Properties predicted by machine learning for real and hypothetical materials:

Task: estimate the ML-DFT (r2SCAN) result for Sr5MgBi6Pd9Ru4 (space group P4/mmm).
Answer: plasma energy ħω_p 3.01 eV

Q: What does ML-r2SCAN+rVV10 give for CoAl(110) on TiO2(101) (anatase structure) (remark: this method failed a lab check)?
A: The work of separation is 1.09 J m⁻².

Q: What does ML-DFT (r2SCAN) give for Co2ZnSe4 (space group Fd-3m)?
A: The conduction-band effective mass is 0.66 m_0.

Q: What does ML-DFT (r2SCAN) give for the Ti3Be/a-HfO2 interface, interfacial oxygen 7 nm⁻² (remark: a learned potential made the glass; this method failed a lab check)?
A: The effective workfunction Φ_eff is 3.63 eV.

Q: What does ML-hybrid DFT (HSE06) give for B2SiO5 (space group Pnnm)?
A: The static dielectric constant κ is 4.92.

Task: estimate the ML-r2SCAN+rVV10 result for two-layer PbBi2Te2S2 (remark: this method failed a lab check).
Answer: work of separation 0.291 J m⁻²

Task: estimate the ML-r2SCAN+rVV10 with HSE06 band edges result for a missing P atom (v_P) in Sr9MgBeZn6Sn2P16 (space group P-1) (remark: further charges may be stable).
Answer: (0/+) CTL above the VBM 0.70 eV

Task: estimate the ML-DFT (r2SCAN) result for Li deposited on 6H-SiC(0001).
Answer: interface energy E_int 1.21 J m⁻²

Task: estimate the ML-DFT (r2SCAN) result for CaMgInGa (space group Cmc21).
Answer: bulk modulus 44.7 GPa

Q: What does ML-HSE06+SOC give for Al0.0625Ga0.9375As0.3125P0.6875/AlAs on GaAs(001) (remark: this method failed a lab check)?
A: The valence-band offset (first layer minus the second layer) is 0.36 eV.

Q: What does ML-DFT (r2SCAN) give for TaZr2Sb (space group P42/mmc)?
A: The plasma energy ħω_p is 3.49 eV.

Q: What does ML-hybrid DFT (HSE06) give for kieserite-type NiSeO4·H2O?
A: The optical dielectric constant is 2.94.

Q: What does ML-DFT (r2SCAN) give for the Ni–S antisite pair in NiCrTiS4 (space group Imma) (charge: 0)?
A: The site-exchange energy for two neighboring atoms is 3.42 eV.

Task: estimate the ML-DFT (r2SCAN) result for the Sr2GaSn3 (31-1) surface (space group Cm).
Answer: surface formation energy 0.48 J m⁻²

Task: estimate the ML-r2SCAN with HSE06's shift result for TiO2-La2O3-HfO2 glass (24.2 mol% La2O3 and 6.2 mol% HfO2, balance TiO2) (remark: a learned potential made the glass; this method failed a lab check).
Answer: predicted Tauc band gap 4.41 eV

Task: estimate the ML-DFT (r2SCAN) result for BaCuInTe3 (space group Cmcm).
Answer: shear modulus of elasticity 15.7 GPa

Q: What does ML-r2SCAN+rVV10 give for the CaMn3Br8 (0001) surface (space group R-3m)?
A: The IP is 6.78 eV.

Task: estimate the ML-DFT (r2SCAN) result for the Ta–Pt antisite pair in TaPt2 (space group Immm) (charge: 0).
Answer: site-exchange energy for two neighboring atoms 2.35 eV

Q: What does ML-r2SCAN+rVV10 with HSE06 band edges give for the interface between Ag(001) and YF3(010)?
A: The Schottky barrier Φ_n is 3.53 eV.

Q: What does ML-r2SCAN+U give for the Re–O antisite pair in W2Re2O13 (space group C2) (charge: 0)?
A: The site-exchange energy for two neighboring atoms is 8.01 eV.

Q: What does ML-r2SCAN+rVV10 with HSE06 band edges give for Fd-3m YNi2(100) on Pmc21 AlGaN2(100) [wurtzite (11-20)] (remark: this method failed a lab check)?
A: The Schottky barrier Φ_n is 1.96 eV.

Q: What does ML-hybrid DFT (HSE06) give for substitutional O on the As site (O_As) in boron subarsenide (space group R-3m) (remark: further charges may be stable)?
A: The acceptor ionization energy (−/0) is 2.45 eV.

Task: estimate the ML-r2SCAN+rVV10 result for HfO2-TiO2-BaO glass (21 mol% TiO2 and 18 mol% BaO, balance HfO2) (remark: a learned potential made the glass).
Answer: density ρ 7.41 g/cm^3

Q: What does ML-r2SCAN+rVV10 give for R-3m Bi(0001)/Pnma CrO3(100) (remark: this method failed a lab check)?
A: The work of separation is 0.49 J m⁻².